Machine-learned estimates follow: all values approximate what the named method would give, and none is a calculation or measurement. Some random noise has been added.

What does ML-HSE06 give for the pair dissociation energy (energy needed to split the neutral pair into isolated neutral defects) of the Re-on-Ge substitution in the first coordination shell of In occupying one Si site in SiGe, ordered as zinc blende (the real alloy is random)? -0.4 eV.
The relaxed work of separation (impurity left on the energetically preferred surface) for Bi(0001) in contact with TiSi2(010) (C49 structure) across an interface containing 2.7e14 atoms/cm² of B (remark: this method has passed no lab check, and failed one on pairs that react), according to ML-r2SCAN+rVV10, is 0.8 J/m2.
In ML-r2SCAN, the best-site segregation energy (interface minus semiconductor interior) associated with one B atom in an interstitial position in the interfacial region of ZrMo2/SiGe(110) (remark: an idealized interface) is about -3.6 eV.
We consider a film of In(101) on La-ended La2SiO5(010) (X1 oxyorthosilicate structure) with 3.2 atoms of F per square nanometre at the interface (remark: this method failed a lab check: a work of adhesion's change between two substrates), for which the ML-r2SCAN+rVV10 film-substrate work of separation (including relaxation, with the impurity remaining on the surface where it is more stable) is about 1.1 J/m2.
With exchange and correlation described by ML-r2SCAN, the film-substrate work of separation (including relaxation, with the impurity remaining on the surface where it is more stable) for HfO2(111) (baddeleyite structure) coated with Ru(0001), with Cl at an areal density of 4.1 nm^-2 at the boundary (remark: not checked against measurements) is 0.1 J/m2.
The ML-r2SCAN result for the segregation energy (dopant energy at the best interface site minus that inside the semiconductor) of one Hf atom in an interstitial position placed at the amorphous B0.9Hf0.1O1.55-on-Si(001) interface (remark: an idealized interface; a learned potential made the glass) is about -1.3 eV.
Result for the nearest-neighbour configuration of Fe on the Ga sublattice and the O interstitial in crystalline InGaZnO4, with Ga and Zn ordered in rows, ML-HSE06 level, binding energy (energy released when two neutral defects form a neutral pair): 0.41 eV.
